Estimated by a model fitted to DFT

| crystal | symmetry | case | theory | result |
|---|---|---|---|---|
| wurtzite OZn | - | Mg-C pair ($\mathrm{Mg_{Zn}}$–$\mathrm{C_{O}}$) | ML-HSE06 | binding energy of the complex for $\mathrm{C_{O}}^{1+}$ + $\mathrm{Mg_{Zn}}^{0}$ → ($\mathrm{C_{O}}$–$\mathrm{Mg_{Zn}}$)$^{1+}$ (positive if bound) 0.01 eV |
| alpha-quartz O$_2$Si | No. 154 | O-Al pair ($\mathrm{O_{i}}$–$\mathrm{Al_{Si}}$) | estimated HSE06 | binding energy of the complex for $\mathrm{Al_{Si}}^{0}$ + $\mathrm{O_{i}}^{1+}$ → ($\mathrm{Al_{Si}}$–$\mathrm{O_{i}}$)$^{1+}$ (positive if bound) 1.71 eV |
| wurtzite GaN | - | Be-Y pair ($\mathrm{Be_{i}}$–$\mathrm{Y_{Ga}}$) | ML-HSE06 | binding energy of the complex for n-type limit, E$_F$ = E$_c$ (positive if bound) 0.37 eV |
| zinc-blende AlAs | No. 216 | W-W pair ($\mathrm{W_{Al}}$–$\mathrm{W_{Al}}$) | ML-predicted HSE06 | binding energy of the complex for $\mathrm{W_{Al}}^{1+}$ + $\mathrm{W_{Al}}^{1+}$ → ($\mathrm{W_{Al}}$–$\mathrm{W_{Al}}$)$^{2+}$ (positive if bound) 0.12 eV |